Surrogate-model predictions for known or invented materials (not first-principles results).

With ML-DFT-r2SCAN, we obtain for the VN–CdSe (0001) interface an interfacial energy σ of 0.5 J/m^2.